cubic ClLi₃O in Pm3̄m, (111) facet, from the bulk band edges
functional: ML-r²SCAN
ionization energy: 6.10 eV

monoclinic K₂Se₄ZnZr in C2/m, (201̄) facet, from the bulk band edges
functional: ML-r2SCAN+rVV10
ionization energy: 4.16 eV

monoclinic AsBaO₆V in P2₁/c, (001) facet, from the bulk band edges
functional: ML-HSE
ionization energy: 8.28 eV

Zn3V2O8 in C2/m, (201) surface, from the bulk band edges
functional: ML-HSE
ionization energy: 8.63 eV

rhombohedral Li₇Mn₉O₃₂Rh₇ in R3m, (0001) facet, from the bulk band edges
functional: ML-HSE
ionization energy: 5.76 eV

monoclinic NaNpS₈Si₃Tl₂ in P2₁/c, (111̄) facet, from the bulk band edges
functional: ML-HSE
ionization energy: 5.44 eV

triclinic GaInPt₄Sb₂Zr₄ in P1̄, (11̄0) facet, from the bulk band edges
functional: ML-HSE
ionization energy: 4.49 eV

cubic Hg₇Te₈Zn in F4̄3m, (100) facet, from the bulk band edges
functional: ML-HSE
ionization energy: 5.16 eV

tetragonal InLuP₂ in I4̄2d, (103) facet, from the bulk band edges
functional: ML-HSE
ionization energy: 5.30 eV

Ba2CaMoO6 in C2/m, (001) surface, from the bulk band edges
functional: ML-HSE
ionization energy: 4.30 eV

monoclinic AlCr₂F₁₅V₃ in C2/c, (010) facet, from the bulk band edges
functional: ML-r2SCAN+U
ionization energy: 5.41 eV

rhombohedral O₁₂PuSc₆ in R3̄, (112̄3) facet, from the bulk band edges
functional: ML-r2SCAN+U
ionization energy: 6.41 eV

monoclinic CaMg₅O₆ in C2/m, (101̄) facet, from the bulk band edges
functional: ML-r²SCAN
ionization energy: 4.89 eV

CuV2(P2O7)2 in P-1, (001) surface, from the bulk band edges
functional: ML-r2SCAN+U
ionization energy: 6.65 eV

orthorhombic HfN₄TaTb in Pnma, (101) facet, from the bulk band edges
functional: ML-r²SCAN
remark: 4f levels left out
ionization energy: 3.99 eV

Ba2ZrTiBS7 in P21/c, (100) surface, from the bulk band edges
functional: ML-r²SCAN
ionization energy: 4.40 eV

Sr2TiSnP4O16 in Cm, (110) surface, from the bulk band edges
functional: ML-HSE
ionization energy: 9.05 eV

monoclinic Cs₂SiTe₃ in C2/m, (313̄) facet, from the bulk band edges
functional: ML-HSE
ionization energy: 4.43 eV

Ba2InSbS5 in Pnma, (011) surface, from the bulk band edges
functional: ML-HSE
ionization energy: 5.05 eV

orthorhombic Na₃NbOS₃ in Cmc2₁, (010) facet, from the bulk band edges
functional: ML-HSE
ionization energy: 6.03 eV

BiPTe3 in P21/m, (111) surface, from the bulk band edges
functional: ML-HSE
ionization energy: 5.23 eV

orthorhombic Ba₂InSe₅Tl in Cmc2₁, (010) facet, from the bulk band edges
functional: ML-r2SCAN+rVV10
ionization energy: 5.91 eV

AgGaO(SO4) in C2/c, (110) surface, from the bulk band edges
functional: ML-HSE
ionization energy: 8.15 eV

tetragonal B₂NP in P4̄m2, (001) facet, from the bulk band edges
functional: ML-HSE
ionization energy: 6.23 eV